Calculated results with some random noise added

Formula, Symmetry, System, Functional, Remark, Result
corundum (Al2O3), -, pair made of substitutional F on the O site and substitutional Cl on the O site (F_{O}–Cl_{O}), approximate HSE06 hybrid DFT, -, E_b for Cl_{O}⁺ + F_{O}⁺ -> (Cl_{O}-F_{O})²⁺ (energy released on pairing) -0.02 eV
monoclinic HfO2, P2_1/c, pair made of substitutional Si on the Hf site and substitutional In on the Hf site (Si_{Hf}–In_{Hf}), approximate HSE06 hybrid DFT, the host may rearrange around In_Hf–Si_Hf(+1), charge-state transition level (+/0) referenced to the VBM 0.08 eV
4H-SiC, -, pair made of the N interstitial and the N interstitial (N_{i}–N_{i}), approximate HSE06 hybrid DFT, N_i can rearrange into a lower defect, E_b for neutral pair from neutral constituents (energy released on pairing) 2.4 eV